Q: What does ML-DFT (r2SCAN) give for ScCoZn3 intermetallic [P-1]?
A: The formation energy is -0.19 eV/atom.

Q: What does ML-r2SCAN+U and HSE06 give for CuMoTeO6 [P21212]?
A: The total (electronic + ionic) dielectric constant is 16.2.